# Machine-learning estimates for possibly hypothetical materials (not first-principles results)

[ML-LDA] Mg2CoGa (P6_3/mmc, no. 194): predicted band gap = 0.00 eV